ML estimates:

Al23Gd4Ni6 (space group C2/m, #12), (100)-oriented surface by ML-DFT (r2SCAN) → r2SCAN-calculated fluorine adsorption energy ΔE_F -2.2 eV
B2Mg2MnRu5 (space group P4/mbm, #127), (110)-oriented surface by ML-RPBE → OH adsorption energy using the revised PBE functional of Hammer, Hansen and Nørskov -0.9 eV
CuIn2La6 (space group P-62m, #189), (11-22)-oriented surface by an ML model of the study of adsorption in HSE06+D4 (starting from r2SCAN's structures) → adsorption energy of hydrogen from HSE06 with the D4 dispersion correction -1.1 eV
Ga4InIr5 (space group P4/mmm, #123), (110)-oriented surface by ML-DFT (r2SCAN) → r2SCAN-calculated chlorine adsorption energy ΔE_Cl -1.0 eV
MoP2Ti (space group P-3m1, #164), (10-10)-oriented surface by ML-RPBE → RPBE-calculated oxygen adsorption energy ΔE_O* -0.9 eV
NaSCN·2H2O (space group P-1, #2), (001)-oriented surface by an ML model of the study of adsorption in HSE06 (starting from r2SCAN's structures) → O adsorption energy (HSE06) 2.8 eV
Ni6PdPt3 (space group P-1), (001) surface by ML-RPBE → CO adsorption energy using the revised PBE functional of Hammer, Hansen and Nørskov -1.2 eV
Be12Al5Ru3F4 (space group Fm-3m), (111) surface by ML-RPBE → CO adsorption energy using the revised PBE functional of Hammer, Hansen and Nørskov -1.2 eV
Al3AuCe (space group I4mm, #107), (001)-oriented surface by an ML model of the study of adsorption in HSE06 (starting from r2SCAN's structures) → E_ads of CO (HSE06) -1.6 eV
Al3Rb3Sn16 (space group P4/mbm, #127), (211)-oriented surface by ML-RPBE → RPBE-calculated oxygen adsorption energy ΔE_O* -0.8 eV
PrAgAs2 (space group Cmcm), (131) surface by ML-RPBE → OH adsorption energy using the revised PBE functional of Hammer, Hansen and Nørskov -0.7 eV
AlCu2Zn (space group Fm-3m, #225), (110)-oriented surface by an ML model of the study of adsorption in HSE06 (starting from r2SCAN's structures) → E_ads of COOH (HSE06) -0.8 eV
Co3ZnN (space group Pm-3m), (100) surface by ML-DFT (r2SCAN) → r2SCAN-calculated chlorine adsorption energy ΔE_Cl -1.5 eV
FeAl2Sn2S2 (space group C2/m), (001) surface by ML-DFT (r2SCAN) → r2SCAN-calculated hydrogen adsorption energy ΔE_H 0.1 eV
NbSn3 (space group Pm-3m, #221), (111)-oriented surface by ML-RPBE → RPBE-calculated oxygen adsorption energy ΔE_O* -0.4 eV
Co2Ta (space group P-3m1), (11-20) surface by ML-RPBE → CO adsorption energy using the revised PBE functional of Hammer, Hansen and Nørskov -1.9 eV
FeGeSi (space group C2/c, #15), (111)-oriented surface by an ML model of the study of adsorption in HSE06 (starting from r2SCAN's structures) → O adsorption energy (HSE06) -0.4 eV
TaW (space group Cmmm, #65), (001)-oriented surface by an ML model of the study of adsorption in HSE06+D4 (starting from r2SCAN's structures) → adsorption energy of hydrogen from HSE06 with the D4 dispersion correction -1.2 eV
BP (space group R3m, #160), (11-20)-oriented surface by ML-DFT (r2SCAN) → CO adsorption energy (r2SCAN) -1.3 eV
Hf3SiN (space group Cmcm), (130) surface by an ML model of the study of adsorption in HSE06 (starting from r2SCAN's structures) → E_ads of CO (HSE06) -2.6 eV
PtCuZn6 (space group R-3m), (01-12) surface by ML-DFT (r2SCAN) → H2O adsorption energy (r2SCAN) -0.4 eV
C10H14Cl2N2O2Pd (space group P-1, #2), (01-1)-oriented surface by ML-RPBE → RPBE-calculated oxygen adsorption energy ΔE_O* 2.7 eV
GaNiSb6 (space group Pm-3, #200), (100)-oriented surface by ML-BEEF-vdW, on RPBE's structures → ΔE_ads of N* (DFT, BEEF-vdW) 1.2 eV
Ca4Cu21Mg2P9Si3 (space group I-4m2, #119), (001)-oriented surface by ML-DFT (r2SCAN) → r2SCAN-calculated hydrogen adsorption energy ΔE_H -0.2 eV
Ca5Zn4 (space group P6_3/mcm, #193), (10-10)-oriented surface by ML-RPBE → CO adsorption energy using the revised PBE functional of Hammer, Hansen and Nørskov -0.9 eV
Br8OPa2 (space group Immm, #71), (017)-oriented surface by an ML model of the study of adsorption in HSE06+D4 (starting from r2SCAN's structures) → NH3 adsorption energy (HSE06+D4) -1.0 eV
CaIn2O4 (space group Pnma), (100) surface by an ML model of the study of adsorption in HSE06 (starting from r2SCAN's structures) → F adsorption energy (HSE06) 0.7 eV
La14TlPb (space group Fm-3m), (111) surface by ML-DFT (r2SCAN) → r2SCAN-calculated fluorine adsorption energy ΔE_F -3.1 eV
As5Cr2Mn3 (space group Pmc2_1, #26), (310)-oriented surface by ML-BEEF-vdW, on RPBE's structures → ΔE_ads of H* (DFT, BEEF-vdW) -0.1 eV
Pd3Zr (space group Pm-3m, #221), (111)-oriented surface by an ML model of the study of adsorption in HSE06+D4 (starting from r2SCAN's structures) → adsorption energy of hydrogen from HSE06 with the D4 dispersion correction -0.8 eV
AlCr3S8V (space group Pmc2_1, #26), (010)-oriented surface by ML-RPBE → RPBE-calculated sulfur adsorption energy ΔE_S* 0.2 eV
Ca2Mo4Pb4ReTa3 (space group Cm, #8), (11-1)-oriented surface by an ML model of the study of adsorption in HSE06+D4 (starting from r2SCAN's structures) → adsorption energy of sulfur from HSE06 with the D4 dispersion correction -3.0 eV